andalusite (Al2SiO5), (101) surface | ML-RPBE | energy of adsorption of OH (GGA-RPBE) 1.5 eV
Sr6Zr2O9Te (Fm-3m), (211) surface | ML-RPBE | RPBE ΔE_ads(*H) -0.9 eV
K2Na2Zn6RuAu8 (P3m1), (11-20) surface | ML-BEEF-vdW, on RPBE's structures | ΔE_ads of S* (DFT, BEEF-vdW) -1.5 eV
C5NCl5 (Pc), (010) surface | an ML model of the study of adsorption in HSE06+D4 (starting from r2SCAN's structures) | ΔE_ads(CO) at the HSE06-D4 level -0.3 eV
Zr4TaAl3 (I4/mcm), (110) surface | ML-RPBE | RPBE ΔE_ads(*H) -1.0 eV
HfGeO4 (I41/a), (001) surface | an ML model of the study of adsorption in HSE06 (starting from r2SCAN's structures) | hybrid-DFT (HSE06) adsorption energy for *O 3.2 eV
Co6Al3As2Si (P2_1), (100) surface | ML-BEEF-vdW, on RPBE's structures | ΔE_ads of H* (DFT, BEEF-vdW) -0.2 eV
AlGe4C4As (R-3), (10-10) surface | an ML model of the study of adsorption in HSE06 (starting from r2SCAN's structures) | hybrid-DFT (HSE06) adsorption energy for *O 0.1 eV